compound, method, remark, result
monolayer WSe2 with an a-Hf0.9Ta0.1O1.9 overlayer, ML-r²SCAN with hybrid band edges, a learned potential made the glass; this method failed a lab check, conduction band offset (Hf0.9Ta0.1O1.9 relative to WSe2) 1.43 eV
GaN with an a-Ta0.7In0.3O2.2 overlayer, ML-r²SCAN with hybrid band edges, a learned potential made the glass; this method failed a lab check, conduction band offset (Ta0.7In0.3O2.2 relative to GaN) 0.92 eV
amorphous B0.8Si0.2O1.6 on GaAs, ML-r²SCAN with hybrid band edges, a learned potential made the glass; this method failed a lab check, conduction band offset (B0.8Si0.2O1.6 relative to GaAs) 4.23 eV
amorphous Hf0.9La0.1O1.95 on monolayer MoS2, ML-r²SCAN with hybrid band edges, a learned potential made the glass; this method failed a lab check, conduction band offset (Hf0.9La0.1O1.95 relative to MoS2) 2.61 eV
monolayer WSe2 with an a-Hf0.7Sc0.3O1.35N0.34 overlayer, ML-r²SCAN with hybrid band edges, a learned potential made the glass; this method failed a lab check, conduction band offset (Hf0.7Sc0.3O1.35N0.34 relative to WSe2) 1.53 eV
GaN with an a-Sc0.5Zr0.5O1.27N0.32 overlayer, ML-r²SCAN with hybrid band edges, a learned potential made the glass; this method failed a lab check, conduction band offset (Sc0.5Zr0.5O1.27N0.32 relative to GaN) 1.04 eV
GaN with an a-Al0.7In0.3N overlayer, ML-r²SCAN with hybrid band edges, a learned potential made the glass; this method failed a lab check, conduction band offset (Al0.7In0.3N1 relative to GaN) -0.17 eV
Ge with an a-Mg0.7Nb0.3O1.45 overlayer, ML-r²SCAN with hybrid band edges, a learned potential made the glass; this method failed a lab check, conduction band offset (Mg0.7Nb0.3O1.45 relative to Ge) 2.13 eV
GaN with an a-Ta0.5Ti0.5O1.64N0.41 overlayer, ML-r²SCAN with hybrid band edges, a learned potential made the glass; this method failed a lab check, conduction band offset (Ta0.5Ti0.5O1.64N0.41 relative to GaN) 0.50 eV
GaN with an a-B0.6Si0.4O1.24N0.31 overlayer, ML-r²SCAN with hybrid band edges, a learned potential made the glass; this method failed a lab check, conduction band offset (B0.6Si0.4O1.24N0.31 relative to GaN) 4.18 eV
4H-SiC with an a-Y0.9In0.1O1.5 overlayer, ML-r²SCAN with hybrid band edges, a learned potential made the glass; this method failed a lab check, conduction band offset (Y0.9In0.1O1.5 relative to 4H-SiC) -0.55 eV
GaN with an a-Si0.8Tb0.2O0.76N0.76 overlayer, ML-r²SCAN with hybrid band edges, a learned potential made the glass; this method failed a lab check; 4f levels left out, conduction band offset (Si0.8Tb0.2O0.76N0.76 relative to GaN) 2.52 eV
Ge with an a-TaYO4 overlayer, ML-r²SCAN with hybrid band edges, a learned potential made the glass; this method failed a lab check, conduction band offset (TaYO4 relative to Ge) 2.25 eV
GaN with an a-Ge0.7Sc0.3O1.13P0.48 overlayer, ML-r²SCAN with hybrid band edges, a learned potential made the glass; this method failed a lab check, conduction band offset (Ge0.7Sc0.3O1.13P0.48 relative to GaN) 1.51 eV
amorphous Ti0.6Nb0.4O2.2 on SiGe, ML-r²SCAN with hybrid band edges, a learned potential made the glass; this method failed a lab check, conduction band offset (Ti0.6Nb0.4O2.2 relative to SiGe) 0.46 eV
GaN with an a-Hf0.6In0.4O1.8 overlayer, ML-r²SCAN with hybrid band edges, a learned potential made the glass; this method failed a lab check, conduction band offset (Hf0.6In0.4O1.8 relative to GaN) 0.15 eV
amorphous Hf0.8Ti0.2O1.71N0.19 on AlGaAs2, ML-r²SCAN with hybrid band edges, a learned potential made the glass; this method failed a lab check, conduction band offset (Hf0.8Ti0.2O1.71N0.19 relative to AlGaAs2) 0.63 eV
GaN with an a-Si0.7P0.3O2.15 overlayer, ML-r²SCAN with hybrid band edges, a learned potential made the glass; this method failed a lab check, conduction band offset (Si0.7P0.3O2.15 relative to GaN) 4.22 eV
monolayer WS2 with an a-Ga0.6Y0.4O0.91N0.39 overlayer, ML-r²SCAN with hybrid band edges, a learned potential made the glass; this method failed a lab check, conduction band offset (Ga0.6Y0.4O0.91N0.39 relative to WS2) 1.38 eV
monolayer WSe2 with an a-Si0.7Ti0.3O2 overlayer, ML-r²SCAN with hybrid band edges, a learned potential made the glass; this method failed a lab check, conduction band offset (Si0.7Ti0.3O2 relative to WSe2) 0.70 eV
amorphous Si0.7Y0.3O1.35N0.34 on SiGe, ML-r²SCAN with hybrid band edges, a learned potential made the glass; this method failed a lab check, conduction band offset (Si0.7Y0.3O1.35N0.34 relative to SiGe) 2.60 eV
4H-SiC with an a-Lu0.6Zr0.4O1.7 overlayer, ML-r²SCAN with hybrid band edges, a learned potential made the glass; this method failed a lab check, conduction band offset (Lu0.6Zr0.4O1.7 relative to 4H-SiC) 0.34 eV
Si with an a-Nb2O5 overlayer, ML-r²SCAN with hybrid band edges, a learned potential made the glass; this method failed a lab check, conduction band offset (Nb2O5 relative to Si) 0.17 eV
GaN with an a-La0.5Ga0.5O0.91N0.39 overlayer, ML-r²SCAN with hybrid band edges, a learned potential made the glass; this method failed a lab check, conduction band offset (La0.5Ga0.5O0.91N0.39 relative to GaN) 0.91 eV
monolayer WSe2 with an a-Hf0.9Ti0.1O2 overlayer, ML-r²SCAN with hybrid band edges, a learned potential made the glass; this method failed a lab check, conduction band offset (Hf0.9Ti0.1O2 relative to WSe2) 1.15 eV
SiGe with an a-Si0.7Hf0.3O2 overlayer, "ML-r²SCAN with hybrid band edges, after melting in r²SCAN", this method failed a lab check, conduction band offset (Si0.7Hf0.3O2 relative to SiGe) 3.06 eV
GaN with an a-Ga0.9P0.1O1.6 overlayer, ML-r²SCAN with hybrid band edges, a learned potential made the glass; this method failed a lab check, conduction band offset (Ga0.9P0.1O1.6 relative to GaN) 0.86 eV
monolayer WSe2 with an a-NbO1.52N0.65 overlayer, ML-r²SCAN with hybrid band edges, a learned potential made the glass; this method failed a lab check, conduction band offset (Nb1O1.52N0.65 relative to WSe2) -0.67 eV
Si3Ge with an a-V0.8Si0.2O2.06N0.23 overlayer, ML-r²SCAN with hybrid band edges, a learned potential made the glass; this method failed a lab check, conduction band offset (V0.8Si0.2O2.06N0.23 relative to Si3Ge) 0.48 eV
amorphous Dy0.8Ca0.2O1.4 on monolayer MoS2, ML-r²SCAN with hybrid band edges, a learned potential made the glass; this method failed a lab check; 4f levels left out, conduction band offset (Dy0.8Ca0.2O1.4 relative to MoS2) 3.32 eV
4H-SiC with an a-Dy0.8Zn0.2O1.4 overlayer, ML-r²SCAN with hybrid band edges, a learned potential made the glass; this method failed a lab check; 4f levels left out, conduction band offset (Dy0.8Zn0.2O1.4 relative to 4H-SiC) -0.46 eV
Si with an a-CaMgO2 overlayer, ML-r²SCAN with hybrid band edges, a learned potential made the glass; this method failed a lab check, conduction band offset (CaMgO2 relative to Si) 1.31 eV